Formula	Space group	System	Functional	Remark	Formation energy with Fermi level in mid gap [eV]
Cu2Al2Te3S	No. 5	Cr_Al center, growth conditions most conducive to defect formation	ML-r²SCAN+rVV10 with HSE06 band edges	further charges may be stable	0.96